Surrogate-model predictions

Pm-3m YZn(111) on Fd-3m TiW(111) [bcc (111)]
functional: ML-r²SCAN+rVV10
work of interfacial separation: 3.43 J m⁻²

SnS(100) [Pnma] on top of Bi4O7(100) [P-1]
functional: ML-r²SCAN+rVV10
work of interfacial separation: 0.61 J m⁻²

GaAs(111)B [F-43m] on top of PbTe(111) [Fm-3m]
functional: ML-r²SCAN+rVV10
work of interfacial separation: 0.82 J m⁻²

MgB2(10-11) [P6/mmm] on top of LaRh2(111) [Fd-3m]
functional: ML-r²SCAN+rVV10
work of interfacial separation: 2.57 J m⁻²

P-4m2 HgCdTe2(001) [zincblende (100)] on Fm-3m KH(100)
functional: ML-r²SCAN+rVV10
work of interfacial separation: 0.45 J m⁻²

P4/mbm Ta3B2(110) on I4/mcm Zr2Ni(101)
functional: ML-r²SCAN+rVV10
work of interfacial separation: 4.98 J m⁻²

Ni(111) [Fm-3m] on top of TaB(010) [Cmcm]
functional: ML-r²SCAN+rVV10
work of interfacial separation: 5.16 J m⁻²

ScSb(100) [Fm-3m] on top of Ba2MgWO6(100) [Fm-3m]
functional: ML-r²SCAN+rVV10
remark: this method failed a lab check: work of separation
work of interfacial separation: 1.35 J m⁻²

CoGa(110) [Pm-3m] on top of SrPd2(100) [Fd-3m]
functional: ML-r²SCAN+rVV10
work of interfacial separation: 2.55 J m⁻²

Pt2Si(100) [I4/mmm] on top of Ta(110) [Im-3m]
functional: ML-r²SCAN+rVV10
work of interfacial separation: 4.47 J m⁻²

RbLaS2(10-14) [R-3m] on top of Na2Te(110) [Fm-3m]
functional: ML-r²SCAN+rVV10
work of interfacial separation: 0.38 J m⁻²

Zn(0001) [P63/mmc] on top of YZn(111) [Pm-3m]
functional: ML-r²SCAN+rVV10
work of interfacial separation: 2.2 J m⁻²

NiS(11-20) [R3m] on top of SnTe(100) [Fm-3m]
functional: ML-r²SCAN+rVV10
remark: this method failed a lab check: work of separation
work of interfacial separation: 0.64 J m⁻²

TiSi2(010) [Cmcm] on top of MgTe2O5(001) [Pbcn]
functional: ML-r²SCAN+rVV10
remark: this method failed a lab check: work of separation
work of interfacial separation: 1.94 J m⁻²

AlInAs2(100) [P-4m2] [zincblende (110)] on top of TiPtGe(100) [F-43m]
functional: ML-r²SCAN+rVV10
work of interfacial separation: 1.75 J m⁻²

Pnma GdGaO3(001) on P42/mnm MgF2(100)
functional: ML-r²SCAN+rVV10
work of interfacial separation: 1.7 J m⁻²